Estimates, from a fitted model

For each compound: ML-estimated zero-frequency dielectric constant; ML-estimated room-temperature thermal conductivity [W/(m K)]; ML-estimated linear thermal expansion coefficient [10⁻⁶/K]; ML-estimated bulk modulus K [gigapascals]
Ba1.92Nd0.0376In0.0024Ce0.04MgGe2O7, 8.8 2.02 9.9 80
Ba2Co4Ag3BO11, 12.5 1.51 11.7 100
Ba3Al3ZnSiP7, 14.0 1.74 9.6 60
Ca4PrGd3O10, 21.2 1.39 10.5 120
Na2Be2Mo3O9, 11.9 5.2 11.4 130
PbTb2PdO5, 26.3 1.75 10.1 140
NaH3C3BrN3O3, 4.95 1.46 27.6 17
Al0.91B0.09N, 9.7 14.9 4.6 220
Ba2Nd2Se3O2, 17.6 1.38 11.9 57
Mo0.09PbS0.91O4, 38.2 1.31 16.3 52
Sr3PrNb3O12, 38.7 1.14 11.5 120
SrSn0.55Ti0.45O3, 32.5 4.27 8.9 160
Ba6CuI6Br2O3, 9.0 0.71 23.3 26
NaNbZnO4 [P4122], 13.3 1.91 13.3 100
Sr2Te3O8, 11.9 1.65 16.4 38
Al22Sb9As13, 11.1 24.6 4.2 67
In0.7Co0.3OCl, 8.5 3.33 16.7 39
P2PbS6 [C2/m], 17.2 1.38 16.3 27
RbClO2, 5.5 1.40 38.7 19
NdGa3(BiO3)4 [R32], 34.9 1.28 7.3 90
Mg4Al6MoO16, 11.7 6.0 7.7 170
In2O2.9S0.1, 12.8 7.2 9.0 170
Cs2CS3, 6.6 0.80 32.8 13
Mg0.85Cu0.15O, 9.8 9.3 11.3 150